Neither calculated nor measured, every value below is a machine-learned model's estimate of what the named method would find. Some random noise has been added.

This section concerns monolayer MoTe2 with P occupying one Te site sitting right next to substitutional C on the Mo site, whose pairing energy (isolated neutral defects minus neutral pair, positive if bound) in ML-predicted HSE06 is 1.0 eV.
The entry for zinc-blende AlAs containing a single Cl interstitial and the Au interstitial as nearest neighbours records the ML-predicted HSE06 pair binding strength (energy by which the neutral pair lies below its separate neutral constituents) as 1.7 eV.
What does ML-predicted HSE06 give for the defect-pair binding energy (all species neutral, positive for attraction) of a complex of the Ag-on-Si substitution and a single S atom replacing O at nearest-neighbour separation in SiO2? about 1.9 eV.
Result for the nearest-neighbour configuration of the Li-on-Zn substitution and the Fe interstitial in crystalline InGaZnO4, with Ga and Zn ordered in rows (remark: all defects neutral), ML-predicted HSE06 level, pairwise binding energy: 3.66 eV.
